Surrogate-model predictions

sapphire (Al2O3), Be_Al-V_O pair by estimated HSE06 (remark: shallow levels aren't counted) -> transition level above valence band (0/-1) 5 eV
monoclinic HfO2, N_i interstitial beside a Re atom occupying a Hf site by surrogate HSE06 (remark: shallow levels aren't counted) -> transition level above valence band (-1/-2) 3.63 eV
4H-SiC (P63mc), substitutional W on the C site with a single Ca atom replacing C as its nearest neighbour by ML-predicted HSE06 (remark: shallow levels aren't counted) -> -1/-2 ionization level above the VBM 3.07 eV
monoclinic ZrO2, Ga_Zr substitution next to lithium substituting for zirconium by surrogate HSE06 (remark: shallow levels aren't counted) -> +1/0 thermodynamic level (from VBM) 0.63 eV
wurtzite GaN (P63mc), extra K atom between lattice sites in the first coordination shell of Fe at a site normally held by Ga by ML-predicted HSE06 (remark: shallow levels aren't counted) -> E(+1/0) − E_VBM 2.07 eV
periclase (MgO), nearest-neighbor pair of Se in place of one O atom and Ca substituting for Mg by ML-predicted HSE06 (remark: shallow levels aren't counted) -> transition level above valence band (+2/+1) 0.85 eV
HfZrO4 (Pc), complex of F at an O site and Na at a Hf site, an ordered alloy by ML-predicted HSE06 (remark: shallow levels aren't counted) -> E(+2/+1) − E_VBM 0.5 eV
zinc-blende GaAs (F-43m), arsenic vacancy beside lithium in place of one gallium atom by ML-HSE06 (remark: shallow levels aren't counted) -> thermodynamic charge transition level (+1/-1) from the valence band 0.47 eV
β-Si3N4 (P63/m), C_Si-C_Si complex by estimated HSE06 (remark: shallow levels aren't counted) -> ε(0/-1) above the valence band maximum 3.65 eV
alpha-quartz SiO2 (P3221), nearest-neighbour configuration of interstitial N and Zr on the Si sublattice by ML-predicted HSE06 (remark: shallow levels aren't counted) -> 0/-1 thermodynamic level (from VBM) 3.77 eV